PrCoO3 [Pnma] by ML-r2SCAN+U => highest lattice vibrational frequency 677 cm-1
SrAgInF6 [P4/ncc] by ML-r2SCAN => highest lattice vibrational frequency 515 cm-1